Learned estimates of DFT results for known or invented materials:

ML-r2SCAN run on amorphous SiO₂–HfO₂ dielectric stack whose polonium oxide interlayer contains 3.6×10¹⁴ cations per square centimetre (remark: a learned potential made the glass; this method failed a lab check; the HfO2 is largely crystalline) finished: threshold voltage shift = -0.84 V